Machine-learning estimates for materials that may not exist (not simulated directly).

We ran an ML model of the study of a defect (r²SCAN, against HSE06's band edges) on Ti on Ge's site in Cu2CdGeSe2S2 [C2] (remark: further charges may be stable) and found that its E_f(defect) at EF = (EV + EC)/2 for the most favorable chemical potentials is 0.65 eV. When a missing lanthanum atom (v_La) in LaBa2AsO6 [R-3] (growth conditions most conducive to defect formation) is calculated with ML-r²SCAN with HSE06 band edges (remark: further charges may be stable), the formation energy with the Fermi level at midgap is -0.92 eV. We ran ML-r²SCAN with HSE06 band edges on titanium on the niobium site (Ti_Nb) in NbLaO4 [C2/c] (growth conditions most conducive to defect formation) (remark: further charges may be stable) and found that its formation energy with the Fermi level at midgap is -0.43 eV. We ran an ML model of the study of a defect (r²SCAN, against HSE06's band edges, with one trapped carrier's self-interaction removed) on Br on S's site in KAgHfSeS2 [P21/m] (remark: further charges may be stable) and found that its E_f(defect) at EF = (EV + EC)/2 for the most favorable chemical potentials is 0.85 eV. We ran ML-r²SCAN+rVV10 with HSE06 band edges on nitrogen on the phosphorus site (N_P) in Sr5P8 [C2/m] (growth conditions most conducive to defect formation) (remark: further charges may be stable) and found that its formation energy with the Fermi level at midgap is 1.38 eV. We ran ML-r²SCAN with HSE06 band edges on antimony on the tin site (Sb_Sn) in ordered SnTe0.2S0.8 [Cc] (growth conditions most conducive to defect formation) (remark: further charges may be stable) and found that its formation energy with the Fermi level at midgap is 0.50 eV. We ran ML-r²SCAN+rVV10 with HSE06 band edges on Fe on Ni's site in BeNiHfS4 [Cm] (in the growth that favours it most) (remark: further charges may be stable) and found that its formation energy with the Fermi level at midgap is 0.35 eV. When interstitial H in NH4HCO3 [Pccn] (in the growth that favours it most) is calculated with ML-r²SCAN with HSE06 band edges (remark: further charges may be stable), the formation energy with the Fermi level at midgap is 1.56 eV. We ran ML-r²SCAN with HSE06 band edges on aluminum on the zinc site (Al_Zn) in SnZn2O4 [Cmmm] (growth conditions most conducive to defect formation) (remark: further charges may be stable) and found that its formation energy with the Fermi level at midgap is -0.84 eV. When Lu on Hf's site in Lu4Hf3O12 [P-6] (in the growth that favours it most) is calculated with ML-r²SCAN with HSE06 band edges (remark: further charges may be stable), the formation energy with the Fermi level at midgap is -0.52 eV. When fluorine on the oxygen site (F_O) in α-Mo3Bi2O12 (growth conditions most conducive to defect formation) is calculated with ML-r²SCAN with HSE06 band edges (remark: further charges may be stable), the formation energy with the Fermi level at midgap is -0.26 eV. We ran ML-r²SCAN with HSE06 band edges on a missing oxygen atom (v_O) in GaBO3 [R-3c] (growth conditions most conducive to defect formation) (remark: further charges may be stable) and found that its formation energy with the Fermi level at midgap is 2.13 eV. We ran ML-r²SCAN with HSE06 band edges on Li on Zn's site in Zn4OS3 [Pmn21] (in the growth that favours it most) (remark: further charges may be stable) and found that its formation energy with the Fermi level at midgap is 0.53 eV. We ran an ML model of the study of a defect (r²SCAN, against HSE06's band edges) on a hydrogen interstitial (H_i) in Sr2P7I [P213] (remark: further charges may be stable) and found that its E_f(defect) at EF = (EV + EC)/2 for the most favorable chemical potentials is 1.41 eV. We ran ML-r²SCAN with HSE06 band edges on nickel on the germanium site (Ni_Ge) in BeGeAs2 [I-42d] (growth conditions most conducive to defect formation) (remark: further charges may be stable) and found that its formation energy with the Fermi level at midgap is 1.44 eV. When nickel on the cadmium site (Ni_Cd) in BeCd3S4 [I-42m] is calculated with an ML model of the study of a defect (r²SCAN, against HSE06's band edges) (remark: further charges may be stable), the E_f(defect) at EF = (EV + EC)/2 for the most favorable chemical potentials is 0.53 eV. We ran ML-r²SCAN+rVV10 with HSE06 band edges on F on O's site in C9H9NO2 [P-1] (in the growth that favours it most) (remark: further charges may be stable) and found that its formation energy with the Fermi level at midgap is 1.51 eV. When chlorine on the oxygen site (Cl_O) in WO3 [P-1] (growth conditions most conducive to defect formation) is calculated with ML-r²SCAN with HSE06 band edges (remark: further charges may be stable), the formation energy with the Fermi level at midgap is -0.17 eV. When platinum on the zinc site (Pt_Zn) in Al2ZnSe4 [Fd-3m] (growth conditions most conducive to defect formation) is calculated with ML-r²SCAN with HSE06 band edges (remark: further charges may be stable), the formation energy with the Fermi level at midgap is 1.26 eV. We ran ML-r²SCAN+rVV10 with HSE06 band edges on beryllium on the indium site (Be_In) in InP [F-43m] (growth conditions most conducive to defect formation) (remark: further charges may be stable) and found that its formation energy with the Fermi level at midgap is 0.56 eV. We ran ML-r²SCAN with HSE06 band edges on tungsten on the molybdenum site (W_Mo) in MoCu2O4 [Fddd] (growth conditions most conducive to defect formation) (remark: further charges may be stable) and found that its formation energy with the Fermi level at midgap is 0.63 eV. When a missing strontium atom (v_Sr) in Sr5Na14Si4P7N7 [R-3m] (growth conditions most conducive to defect formation) is calculated with ML-r²SCAN with HSE06 band edges (remark: further charges may be stable), the formation energy with the Fermi level at midgap is 2.21 eV. When chlorine on the tellurium site (Cl_Te) in BeHg2Te3 [Cmc21] (growth conditions most conducive to defect formation) is calculated with ML-r²SCAN+rVV10 with HSE06 band edges (remark: further charges may be stable), the formation energy with the Fermi level at midgap is 1.03 eV. When O vacancy in Ca(OH)Br [P63mc] (in the growth that favours it most) is calculated with ML-r²SCAN with HSE06 band edges (remark: further charges may be stable), the formation energy with the Fermi level at midgap is 1.92 eV. When magnesium on the gallium site (Mg_Ga) in ordered Ga0.75Al0.25N [P-43m] (growth conditions most conducive to defect formation) is calculated with ML-r²SCAN with HSE06 band edges (remark: further charges may be stable), the formation energy with the Fermi level at midgap is 0.89 eV. When interstitial S in Ho2MgTe4 [Fd-3m] is calculated with an ML model of the study of a defect (r²SCAN+rVV10, against HSE06's band edges) (remark: further charges may be stable), the E_f(defect) at EF = (EV + EC)/2 for the most favorable chemical potentials is 1.73 eV. When boron on the sulfur site (B_S) in TeS2 [R-3m] (growth conditions most conducive to defect formation) is calculated with ML-r²SCAN+rVV10 with HSE06 band edges (remark: further charges may be stable), the formation energy with the Fermi level at midgap is 2.37 eV. When Sb vacancy in LuAlSb2 [P-4m2] (in the growth that favours it most) is calculated with ML-r²SCAN+rVV10 with HSE06 band edges (remark: further charges may be stable), the formation energy with the Fermi level at midgap is 2.44 eV. We ran ML-r²SCAN with HSE06 band edges on a missing cadmium atom (v_Cd) in GaNdCdO4 [P212121] (growth conditions most conducive to defect formation) (remark: further charges may be stable) and found that its formation energy with the Fermi level at midgap is 2.36 eV. We ran ML-r²SCAN with HSE06 band edges on lutetium on the calcium site (Lu_Ca) in ordered Ba1.5Ca0.5Si [Ibam] (growth conditions most conducive to defect formation) (remark: further charges may be stable) and found that its formation energy with the Fermi level at midgap is -0.08 eV. When a hydrogen interstitial (H_i) in SrICl [Pnma] is calculated with an ML model of the study of a defect (r²SCAN+rVV10, against HSE06's band edges) (remark: further charges may be stable), the E_f(defect) at EF = (EV + EC)/2 for the most favorable chemical potentials is 2.52 eV. When sulfur on the chlorine site (S_Cl) in Cd3SiO4Cl2 [Pnma] is calculated with an ML model of the study of a defect (r²SCAN, against HSE06's band edges, with one trapped carrier's self-interaction removed) (remark: further charges may be stable), the E_f(defect) at EF = (EV + EC)/2 for the most favorable chemical potentials is 1.36 eV.